(010)-oriented Sr2Ag(PO4)2 surface (space group #12), from the bulk band edges | ML-DFT (r2SCAN) | ionization potential: 6.41 eV
ZnSnAsP (space group P312), (2-1-13) surface, from the bulk band edges | ML-hybrid DFT (HSE06) | ionization potential: 5.19 eV
Mg3MoN4 (magnesium molybdenum nitride) (space group #31), (010) facet, from the bulk band edges | ML-hybrid DFT (HSE06) | ionization potential: 5.61 eV
NiMoF6 (nickel molybdenum fluoride) (space group #148), (01-12) facet, from the bulk band edges | ML-r2SCAN+U | ionization potential: 7.70 eV
Ca2SnBi2O7 (calcium tin bismuth oxide) (space group #113), (100) facet, from the bulk band edges | ML-hybrid DFT (HSE06) | ionization potential: 6.07 eV
(10-11)-oriented VBO2 surface (space group #194), from the bulk band edges | ML-DFT (r2SCAN) | ionization potential: 3.99 eV
(010)-oriented C13H6CrO5 surface (space group #2), from the bulk band edges | ML-hybrid DFT (HSE06) | ionization potential: 6.01 eV
Sr2PO3N (space group Pnma), (101) surface, from the bulk band edges | ML-hybrid DFT (HSE06) | ionization potential: 5.02 eV
RbGd2AgS4 (space group Cmcm), (112) surface, from the bulk band edges | ML-hybrid DFT (HSE06) | ionization potential: 5.23 eV
ScVO4 (scandium vanadium oxide) (space group #63), (130) facet, from the bulk band edges | ML-DFT (r2SCAN) | ionization potential: 8.16 eV
(110)-oriented SnGe2Si surface (space group #122), from the bulk band edges | ML-DFT (r2SCAN) | ionization potential: 4.76 eV
Ga4GeSb2S (space group I-42m), (102) surface, from the bulk band edges | ML-hybrid DFT (HSE06) | ionization potential: 4.95 eV
Ba3MoO6 (space group Fm-3m), (110) surface, from the bulk band edges | ML-hybrid DFT (HSE06) | ionization potential: 4.89 eV
(0001)-oriented Sm(ClO4)3 surface (space group #176), from the bulk band edges | ML-hybrid DFT (HSE06) (remark: 4f levels left out) | ionization potential: 10.33 eV
(120)-oriented Ca2Ti6O11N2 surface (space group #8), from the bulk band edges | ML-DFT (r2SCAN) | ionization potential: 6.12 eV
Rb2NaYBr6 (rubidium sodium yttrium bromide) (space group #14), (10-1) facet, from the bulk band edges | ML-r2SCAN+rVV10 | ionization potential: 7.18 eV
Li2LaGdF8 (lithium lanthanum gadolinium fluoride) (space group #82), (001) facet, from the bulk band edges | ML-hybrid DFT (HSE06) | ionization potential: 10.11 eV
BiAuSe2 (space group Pnma), (210) surface, from the bulk band edges | ML-hybrid DFT (HSE06) | ionization potential: 5.57 eV
CaO (space group P4/nmm), (100) surface, from the bulk band edges | ML-r2SCAN+rVV10 | ionization potential: 4.19 eV
(100)-oriented In2Ge2O7 surface (space group #62), from the bulk band edges | ML-DFT (r2SCAN) | ionization potential: 8.39 eV
(111)-oriented Rb2SeO4 surface (space group #70), from the bulk band edges | ML-DFT (r2SCAN) | ionization potential: 5.54 eV
(1-11)-oriented Ni3(AsO4)4(O2)2 surface (space group #2), from the bulk band edges | ML-DFT (r2SCAN) | ionization potential: 7.81 eV
CaSO4 (space group Pnma), (210) surface, from the bulk band edges | ML-hybrid DFT (HSE06) | ionization potential: 9.04 eV
Ba8ScCr7F40 (barium scandium chromium fluoride) (space group #1), (100) facet, from the bulk band edges | ML-r2SCAN+U+rVV10 | ionization potential: 6.51 eV